A machine-learned model estimated all of the following values to approximate the stated functional; they are not calculations or measurements. Some random noise has been added.

System: interstitial F at the W/SiGe(110) interface (remark: an idealized interface); functional: surrogate r²SCAN; energy of segregation (dopant at the optimal interface site minus dopant in the semiconductor): about -0.9 eV.
In surrogate r²SCAN, the interfacial segregation energy associated with S at a site normally held by Si at the buried interface of a-Al2O3-covered Si(100) (remark: an idealized interface; a learned potential made the glass) is -2.1 eV.
Going by surrogate r²SCAN, the segregation energy for the NbB2/Si(110) heterointerface hosting the Mg_Si substitutional defect (remark: an idealized interface) should be about -3.0 eV.
This section concerns the N interstitial where Re meets SiGe(110) (remark: an idealized interface), whose interface segregation energy (lowest-energy interface site minus semiconductor bulk site) in surrogate r²SCAN is -1.83 eV.
For the energy of segregation (dopant at the optimal interface site minus dopant in the semiconductor) for the Ga-on-Si substitution in the interfacial region of CoSi/Si(111) (remark: an idealized interface), the surrogate r²SCAN value is -1.07 eV.
Within the surrogate r²SCAN approximation, the interfacial dopant segregation energy for the Au_i defect at the interface that SiGe(110) forms with CoSi (FeSi type) (remark: an idealized interface) takes the value -2.03 eV.
The surrogate r²SCAN value of the best-site segregation energy for Sn on the Si sublattice at the plane of contact between Rh2Si and Si(111) (remark: an idealized interface) is -0.6 eV.
Modelling an interstitial W atom at the interface of Si(100) with an overlayer of ErAs (remark: an idealized interface) with surrogate r²SCAN, one finds that the interfacial segregation energy (energy at the preferred interface site, taking the semiconductor interior as zero) is about -2.02 eV.
The surrogate r²SCAN value of the best-site segregation energy (interface minus semiconductor interior) for Tl (hcp) on Ge(100) with a single Pt interstitial at the interface (remark: an idealized interface) is -1.96 eV.
For Te occupying one Si site at the interface between YH2 and Si(100) (remark: an idealized interface), the energy of segregation (dopant at the optimal interface site minus dopant in the semiconductor) at the surrogate r²SCAN level of theory is -2.6 eV.
Note on the V/SiGe(110) heterointerface hosting P substituting for Si (remark: an idealized interface): segregation energy per dopant atom with surrogate r²SCAN is -1.68 eV.
Here the best-site segregation energy for the C_Si substitutional defect at the interface that Si(100) forms with Tl (remark: an idealized interface) is given by surrogate r²SCAN as -0.2 eV.
For reference, the surrogate r²SCAN segregation energy (final minus initial energy as the dopant leaves the semiconductor interior for the best interface site) for an interstitial H atom at the GdSi/Ge(110) interface (remark: an idealized interface) is about -1.4 eV.
The short answer is that the surrogate r²SCAN interface segregation energy (referenced to the dopant inside the semiconductor, negative if the best interface site attracts it) for the Mn_i defect at the interface between Sc5Si3 and Ge(100) (remark: an idealized interface) is -3.3 eV.
The entry for the Pt interstitial sitting between the Nb3Ge film and the Si(111) surface (remark: an idealized interface) records the surrogate r²SCAN best-site segregation energy as -2.1 eV.
